Q: What does ML-r2SCAN give for Ni7ZnMn8 (131) (Fmm2, No. 42)?
A: The surface energy γ is 1.94 J/m^2.

Q: What does ML-r2SCAN give for Cd2Mn2C (0001) (P-3m1, No. 164)?
A: The surface energy γ is 0.74 J/m^2.